Properties predicted by machine learning for known or invented materials.

an ML model of a dielectric-dependent hybrid with spin–orbit coupling run on β-Al0.75Ga1.25O3/β-In0.25Ga1.75O3 heterostructure, strained to β-Al1.5Ga0.5O3 (−201) (remark: this method failed a lab check) finished: band offset VBM(β-Al0.75Ga1.25O3) − VBM(β-In0.25Ga1.75O3) = -0.33 eV
an ML model of a dielectric-dependent hybrid with spin–orbit coupling run on CaHfO3/LaInO3 on PbHf0.75Ti0.25O3(001) (remark: this method failed a lab check) finished: band offset VBM(CaHfO3) − VBM(LaInO3) = -0.58 eV
an ML model of a dielectric-dependent hybrid with spin–orbit coupling run on LaScO3/KTaO3 heterostructure, strained to BaHf0.75Sn0.25O3 (001) (remark: this method failed a lab check) finished: band offset VBM(LaScO3) − VBM(KTaO3) = -0.16 eV
an ML model of a dielectric-dependent hybrid with spin–orbit coupling run on β-Al1.25Ga0.75O3/β-Al1.5In0.5O3 heterostructure, strained to β-Ga2O3 (001) (remark: this method failed a lab check) finished: band offset VBM(β-Al1.25Ga0.75O3) − VBM(β-Al1.5In0.5O3) = 0.05 eV
an ML model of a dielectric-dependent hybrid with spin–orbit coupling run on Ba0.5Pb0.5Zr0.25Hf0.75O3/PbHf0.5Ti0.5O3 heterostructure, strained to SrTiO3 (001) (remark: this method failed a lab check) finished: band offset VBM(Ba0.5Pb0.5Zr0.25Hf0.75O3) − VBM(PbHf0.5Ti0.5O3) = -0.32 eV
an ML model of a dielectric-dependent hybrid with spin–orbit coupling run on β-Al0.5In0.25Ga1.25O3/β-Al0.75Ga1.25O3 heterostructure, strained to β-Ga2O3 (001) (remark: this method failed a lab check) finished: band offset VBM(β-Al0.5In0.25Ga1.25O3) − VBM(β-Al0.75Ga1.25O3) = 0.11 eV
an ML model of a dielectric-dependent hybrid with spin–orbit coupling run on β-Al0.25In0.25Ga1.5O3/β-Al1.25Ga0.75O3 on β-Ga2O3(001) (remark: this method failed a lab check) finished: band offset VBM(β-Al0.25In0.25Ga1.5O3) − VBM(β-Al1.25Ga0.75O3) = 0.20 eV
an ML model of a dielectric-dependent hybrid with spin–orbit coupling run on PbSnO3/BiYO3 heterostructure, strained to Na0.5Ag0.5SbO3 (001) (remark: this method failed a lab check) finished: band offset VBM(PbSnO3) − VBM(BiYO3) = -0.58 eV
an ML model of a dielectric-dependent hybrid with spin–orbit coupling run on BaTiO3/NaSbO3 heterostructure, strained to NaTa0.75Nb0.25O3 (001) (remark: this method failed a lab check) finished: band offset VBM(BaTiO3) − VBM(NaSbO3) = 1.21 eV
an ML model of a dielectric-dependent hybrid with spin–orbit coupling run on β-In0.5Ga1.5O3/β-Al0.5In0.5GaO3 heterostructure, strained to β-Ga2O3 (−201) (remark: this method failed a lab check) finished: band offset VBM(β-In0.5Ga1.5O3) − VBM(β-Al0.5In0.5GaO3) = -0.08 eV
an ML model of a dielectric-dependent hybrid with spin–orbit coupling run on β-Y0.5In0.5GaO3/β-In0.5Ga1.5O3 on β-In0.25Ga1.75O3(010) (remark: this method failed a lab check) finished: band offset VBM(β-Y0.5In0.5GaO3) − VBM(β-In0.5Ga1.5O3) = 0.10 eV
an ML model of a dielectric-dependent hybrid with spin–orbit coupling run on La0.5Y0.5Al0.5Sc0.5O3/Sr0.5Pb0.5Sn0.75Ge0.25O3 heterostructure, strained to Na0.5Ag0.5SbO3 (001) (remark: this method failed a lab check) finished: band offset VBM(La0.5Y0.5Al0.5Sc0.5O3) − VBM(Sr0.5Pb0.5Sn0.75Ge0.25O3) = -0.63 eV